Machine-learning estimates, not calculations

| Formula | Theory | Remark | Work of separation W_sep [J/m2] |
|---|---|---|---|
| RbDyO2(10-14)/TaRuSb(110) | ML-r2SCAN+rVV10 | - | 1.3 |
| Au(100)/BaHI(001) | ML-r2SCAN+rVV10 | this method failed a lab check: work of separation | 0.5 |
| Zr2Si(001)/ZrW2(111) | ML-r2SCAN+rVV10 | - | 4.8 |
| CuAl2(211)/CoAl(110) | ML-r2SCAN+rVV10 | - | 3.5 |
| Ni3Ge(111)/CaF2(111) | ML-r2SCAN+rVV10 | this method failed a lab check: work of separation | 0.4 |
| Ru2B3(10-12)/hexagonal NbN(10-10) | ML-r2SCAN+rVV10 | - | 3 |
| WB2(0001)/RuAl(110) | ML-r2SCAN+rVV10 | - | 5.5 |
| I41/amd ThCl4(101) on I4/m Ba2CaWO6(112) | ML-r2SCAN+rVV10 | - | 0.9 |
| Ti3AlN(110)/Nb3Si(110) | ML-r2SCAN+rVV10 | - | 4.3 |
| NiSi(111)/CaGa2As2(10-14) | ML-r2SCAN+rVV10 | this method failed a lab check: work of separation | 1.7 |
| hexagonal Co(0001)/Ti(0001) | ML-r2SCAN+rVV10 | - | 5.1 |
| TiB(101)/TiC(100) | ML-r2SCAN+rVV10 | - | 3.6 |